Surrogate-model predictions

{"formula": "rhombohedral MgCN₂(112̄0) with a hexagonal NiSb(101̄0) overlayer", "xc": "surrogate r²SCAN+rVV10", "remark": "this method failed a lab check: work of separation", "work of separation [J/m^2]": 0.35}
{"formula": "cubic ZnSe(110) with a fcc Au(111) overlayer", "xc": "surrogate r²SCAN+rVV10", "remark": "this method failed a lab check: work of separation", "work of separation [J/m^2]": 0.72}
{"formula": "CoAl(110) on a Sn-terminated CaSnO₃(010) (orthorhombic perovskite type) substrate", "xc": "surrogate r²SCAN+rVV10", "remark": "this method failed a lab check: a work of adhesion's change between two substrates", "work of separation [J/m^2]": 2.14}
{"formula": "hexagonal Ta₄AlC₃(0001) with a cubic CoSi(110) overlayer", "xc": "surrogate r²SCAN+rVV10", "work of separation [J/m^2]": 4.05}